Machine-learning estimates, not calculations

compound & theory & remark & result \\
\hline
cubic ZnS (110)/monoclinic LuTaO$_4$ (010) interface & surrogate r²SCAN+rVV10 & - & interface separation energy 0.5 J/m² \\
fcc Ni (100)/rutile RuO$_2$ (110) interface & surrogate r²SCAN+rVV10 & - & interface separation energy 2.6 J/m² \\
rock-salt TbAs (100)/tetragonal Ti$_4$O$_5$ (001) interface & surrogate r²SCAN+rVV10 & - & interface separation energy 1.5 J/m² \\
Fm-3m Cu(111) on P-6m2 NbN(10-10) & surrogate r²SCAN+rVV10 & - & interface separation energy 2.2 J/m² \\
perovskite Ti$_3$AlC (100)/tetragonal LaOF (101) interface & surrogate r²SCAN+rVV10 & this method failed a lab check: work of separation & interface separation energy 1.3 J/m² \\
Ba (110)/Ta$_2$O$_5$ (110) & surrogate r²SCAN+rVV10 & this method failed a lab check: a work of adhesion's change between two substrates & work of interfacial separation per unit area 1.7 J/m² \\
I4/mmm ZrH2(101) on Fm-3m GeTe(100) & surrogate r²SCAN+rVV10 & this method failed a lab check: work of separation & interface separation energy 1.4 J/m² \\
hexagonal Be (0001)/cubic BaMoO$_3$ (110) interface & surrogate r²SCAN+rVV10 & - & interface separation energy 1.9 J/m² \\